{"compound": "Hf-Ti-Ta-Pt compound Hf2TiTaPt3", "space_group": "P6mm", "method": "ML-DFT (r2SCAN)", "mass density [g/cm^3]": 15.9}
{"compound": "Ca-Sc-Ni compound CaSc4Ni5", "space_group": "P4/mmm", "method": "ML-DFT (r2SCAN)", "mass density [g/cm^3]": 5.22}
{"compound": "ScNiAuAs (scandium nickel gold arsenide)", "space_group": "P4mm", "method": "ML-DFT (r2SCAN)", "mass density [g/cm^3]": 9.4}
{"compound": "HfN12Si8", "space_group": "P2_1/m", "method": "ML-DFT (r2SCAN)", "mass density [g/cm^3]": 4.15}
{"compound": "CuMnIn2Te4", "space_group": "I-42m", "method": "ML-r2SCAN+rVV10", "mass density [g/cm^3]": 5.63}
{"compound": "Zn-Au-In compound Zn4AuIn3", "space_group": "P4/ncc", "method": "ML-DFT (r2SCAN)", "mass density [g/cm^3]": 8.59}
{"compound": "Sm3BeCrS7 (samarium beryllium chromium sulfide)", "space_group": "P6_3", "method": "ML-DFT (r2SCAN)", "mass density [g/cm^3]": 4.95}
{"compound": "La-Y-Ga compound LaYGa", "space_group": "P4/nmm", "method": "ML-DFT (r2SCAN)", "mass density [g/cm^3]": 5.61}
{"compound": "NiMgO2 (nickel magnesium oxide)", "space_group": "R-3m", "method": "ML-hybrid DFT (HSE06)", "mass density [g/cm^3]": 5.22}
{"compound": "Sr3PtS5 (strontium platinum sulfide)", "space_group": "C2/m", "method": "ML-DFT (r2SCAN)", "mass density [g/cm^3]": 4.64}
{"compound": "Ca-W-Co compound Ca3W3Co", "space_group": "Imm2", "method": "ML-DFT (r2SCAN)", "mass density [g/cm^3]": 7.24}
{"compound": "LaZrAgSn", "space_group": "F-43m", "method": "ML-DFT (r2SCAN)", "mass density [g/cm^3]": 7.56}
{"compound": "Ge6Se5", "space_group": "C2/m", "method": "ML-r2SCAN+rVV10", "mass density [g/cm^3]": 5.35}
{"compound": "BaPd9Cu2", "space_group": "I4/mmm", "method": "ML-DFT (r2SCAN)", "mass density [g/cm^3]": 10.3}
{"compound": "Sc2TiNbN4 (scandium titanium niobium nitride)", "space_group": "P2/m", "method": "ML-DFT (r2SCAN)", "mass density [g/cm^3]": 5.57}
{"compound": "V-Al compound VAl10", "space_group": "Fd-3m", "method": "ML-DFT (r2SCAN)", "mass density [g/cm^3]": 2.98}